Estimated by a model fitted to DFT

estimated HSE06 gives the complex formed by substitutional fluorine on the carbon site and substitutional strontium on the carbon site in 4H-SiC a binding energy of the complex (isolated defects minus complex) for (F_C–Sr_C)[3+] formed from F_C[2+] + Sr_C[+] of 2.11 eV. estimated HSE06 predicts that the complex formed by substitutional barium on the aluminum site and a native oxygen interstitial in α-Al2O3 has a binding energy of the complex (isolated defects minus complex) for (Ba_Al–O_i)[0] formed from Ba_Al[0] + O_i[0] of 1.42 eV.